# Values estimated by a neural network (not first-principles results)

According to ML-r²SCAN, orthorhombic Sc<sub>2</sub>TiO<sub>5</sub> in Pnma has a maximum phonon frequency of 887 1/cm.
According to ML-r2SCAN+rVV10, orthorhombic Ba<sub>3</sub>B<sub>2</sub>S<sub>6</sub> in Cmm2 has a maximum phonon frequency of 892 1/cm.
According to ML-r2SCAN+rVV10, monoclinic MgInF<sub>3</sub> in C2/m has a maximum phonon frequency of 583 1/cm.
According to ML-r²SCAN, monoclinic Ba<sub>8</sub>Sr<sub>4</sub>Ta<sub>3</sub>Rh<sub>3</sub>O<sub>24</sub> in Cm has a maximum phonon frequency of 823 1/cm.
According to ML-r²SCAN, triclinic Zn<sub>9</sub>B<sub>2</sub>N<sub>8</sub> in P-1 has a maximum phonon frequency of 1403 1/cm.
According to ML-r2SCAN+rVV10, orthorhombic Al<sub>5</sub>P<sub>3</sub>Te<sub>3</sub> in Pmm2 has a maximum phonon frequency of 478 1/cm.
According to ML-r2SCAN+rVV10, trigonal Hg<sub>2</sub>Cd<sub>3</sub>Se<sub>5</sub> in P3<sub>1</sub>21 has a maximum phonon frequency of 219 1/cm.
At the ML-r²SCAN level, tetragonal Hf<sub>2</sub>BMo<sub>2</sub>Rh in I4/mcm shows a maximum phonon frequency of 570 1/cm.
According to ML-r²SCAN, rhombohedral aluminum trifluoride (AlF<sub>3</sub>) in R-3c has a maximum phonon frequency of 793 1/cm.
According to ML-r²SCAN, RbGeSbO5 in Pna21 has a maximum phonon frequency of 924 1/cm.
According to ML-r²SCAN, Mo9Se11 in P63/m has a maximum phonon frequency of 299 1/cm.
At the ML-r²SCAN level, triclinic GaPSeS<sub>3</sub> in P1 shows a maximum phonon frequency of 571 1/cm.
According to ML-r2SCAN+U, monoclinic hafnium zirconate (HfZrO<sub>4</sub>) in C2/m has a maximum phonon frequency of 870 1/cm.
At the ML-r²SCAN level, tetragonal SrCaSb<sub>2</sub>I<sub>2</sub>O<sub>4</sub> in I4/mmm shows a maximum phonon frequency of 612 1/cm.
According to ML-r2SCAN+rVV10, orthorhombic Ca<sub>2</sub>MnAs<sub>2</sub> in Ibam has a maximum phonon frequency of 270 1/cm.
At the ML-r²SCAN level, monoclinic Be<sub>2</sub>Mg<sub>11</sub>O<sub>13</sub> in C2/m shows a maximum phonon frequency of 869 1/cm.
According to ML-r²SCAN, cubic NiFe<sub>15</sub> in Pm-3m has a maximum phonon frequency of 316 1/cm.
At the ML-r²SCAN level, cubic Ca<sub>4</sub>Al<sub>6</sub>O<sub>12</sub>Se in I-43m shows a maximum phonon frequency of 945 1/cm.
At the ML-r2SCAN+U level, CoGe(BO3)2 in R-3 shows a maximum phonon frequency of 1407 1/cm.
According to ML-r2SCAN+U, SnO(SeO4) in Pnma has a maximum phonon frequency of 1014 1/cm.
According to ML-r²SCAN, Ni6ZrO8 in Fm-3m has a maximum phonon frequency of 631 1/cm.
According to ML-r²SCAN, SrFe10Ge7Au in P4/mmm has a maximum phonon frequency of 295 1/cm.
According to ML-r²SCAN, Tl2Cu4Bi2Au2S9 in C2 has a maximum phonon frequency of 359 1/cm.
According to ML-r²SCAN, HfSi in P213 has a maximum phonon frequency of 374 1/cm.